| Formula | Symmetry | Method | E_form [eV per atom] |
|---|---|---|---|
| La2TiAl2Ge4 | R-3m, no. 166 | ML-DFT (r2SCAN) | -0.65 |
| Fe3CrMn2 | I4/mmm, no. 139 | ML-DFT (r2SCAN) | 0.09 |